{"formula": "ZrNb2N4", "sg": "Pnnm, orthorhombic", "xc": "ML-r²SCAN, quasi-harmonic to first order", "mean linear thermal expansion at 300 K by r2SCAN [10⁻⁶/K]": 6.5}
{"formula": "PrCrGe3", "sg": "P6_3/mmc, hexagonal", "xc": "ML-DFT-r2SCAN", "mean linear thermal expansion at 300 K [ppm/K]": 15.0}
{"formula": "Sc6In5", "sg": "P3, trigonal", "xc": "ML-r²SCAN, quasi-harmonic to first order", "mean linear thermal expansion at 300 K by r2SCAN [10⁻⁶/K]": 13.4}
{"formula": "lanthanum(III) molybdate (La2Mo3O12)", "sg": "C2/c, monoclinic", "xc": "ML-r²SCAN, quasi-harmonic to first order", "mean linear thermal expansion at 300 K by r2SCAN [10⁻⁶/K]": 8.0}
{"formula": "Sr3Ca3Mg10O16", "sg": "P4/mmm, tetragonal", "xc": "ML-r²SCAN, quasi-harmonic to first order", "mean linear thermal expansion at 300 K by r2SCAN [10⁻⁶/K]": 12.4}
{"formula": "ScTaO4", "sg": "P2/c", "xc": "ML-DFT-r2SCAN", "mean linear thermal expansion at 300 K [ppm/K]": 4.3}
{"formula": "ZrThN", "sg": "P4/nmm, tetragonal", "xc": "ML-r²SCAN, quasi-harmonic to first order", "mean linear thermal expansion at 300 K by r2SCAN [10⁻⁶/K]": 6.8}
{"formula": "Ba2AgWF10", "sg": "I4_1/amd, tetragonal", "xc": "ML-r²SCAN, quasi-harmonic to first order", "mean linear thermal expansion at 300 K by r2SCAN [10⁻⁶/K]": 19.9}
{"formula": "C12A7 electride (C12A7:e-)", "xc": "ML-DFT-r2SCAN", "mean linear thermal expansion at 300 K [ppm/K]": 6.1}
{"formula": "Cr2Si2O7", "sg": "C2/c", "xc": "ML-r²SCAN, quasi-harmonic to first order", "mean linear thermal expansion at 300 K by r2SCAN [10⁻⁶/K]": 3.0}
{"formula": "MgTi5Si3Sn9O35", "sg": "P3m1, trigonal", "xc": "ML-r²SCAN, quasi-harmonic to first order", "mean linear thermal expansion at 300 K by r2SCAN [10⁻⁶/K]": 3.8}
{"formula": "molybdenum dinitride (MoN2)", "sg": "P6_3/mmc, hexagonal", "xc": "ML-r²SCAN, quasi-harmonic to first order", "mean linear thermal expansion at 300 K by r2SCAN [10⁻⁶/K]": 3.2}